Compound  Symmetry  Functional  Reflectance (633 nm) [%]
CaAg<sub>2</sub>Al<sub>3</sub>  #191  ML-DFT-r2SCAN  62
Ba9Mg6Zn7Pd42  P2/c  ML-DFT-r2SCAN  55
PdAg<sub>8</sub>Cu<sub>3</sub>  #10  ML-DFT-r2SCAN  79
HoOs<sub>3</sub>B<sub>2</sub>  #139  ML-DFT-r2SCAN  58
ordered Al<sub>0.5</sub>In<sub>0.5</sub>Rh  #63  ML-DFT-r2SCAN  52
Sc<sub>5</sub>Au<sub>2</sub>Ga<sub>5</sub>  #12  ML-DFT-r2SCAN  53
LuAu2  Fd-3m  ML-DFT-r2SCAN  55
PtCu<sub>6</sub>Si<sub>2</sub>  #189  ML-DFT-r2SCAN  61
As<sub>2</sub>BaBi<sub>2</sub>  #11  ML-r2SCAN+rVV10  46
Ti5Fe4Cu2PtRh3  I4/mmm  ML-DFT-r2SCAN  54
Ba3MgRhIr2Sn2  Amm2  ML-DFT-r2SCAN  50
NiCu4P2  P4/mmm  ML-r2SCAN+rVV10  47